A fitted model's guesses for real and hypothetical materials (not simulated directly)

ZnV2O6 (zinc vanadium oxide) (space group #12), Cl_O, in the growth limit that most favours this defect by ML-r2SCAN with HSE06 band edges (remark: further charges may be stable) → formation energy ΔEf with the Fermi level at the center of the bandgap 0.67 eV
β-Al0.75In0.5Ga0.75O3/β-Ga2O3 on β-In0.5Ga1.5O3(001) by an ML model of a dielectric-dependent hybrid+SOC (remark: this method failed a lab check) → valence band step from β-Ga2O3 to β-Al0.75In0.5Ga0.75O3 -0.03 eV
Al2Ge2O7 (space group #15), Co_Al, in the growth limit that most favours this defect by ML-r2SCAN with HSE06 band edges (remark: further charges may be stable) → formation energy ΔEf with the Fermi level at the center of the bandgap 0.80 eV
LuSi/diamond(110) interface by ML-r2SCAN with HSE06 band edges (remark: this method failed a lab check) → φBn 4.29 eV
Sn7Si25 (space group P1), Sn and Si on each other's sites, charge: 0 by ML-DFT (r2SCAN) → antisite pair formation energy (nearby sites) 0.00 eV
amorphous Si42Al32Co19B7 oxide by ML-DFT (r2SCAN) (remark: a learned potential made the glass) → static relative permittivity 5.92
CaMnB2O6 (space group #15), (001) facet, from the bulk band edges by ML-DFT (r2SCAN) → ionization potential 6.83 eV
Sr2Si2O7 (space group #62) by ML-hybrid DFT (HSE06) → estimated VBM–CBM gap 5.65 eV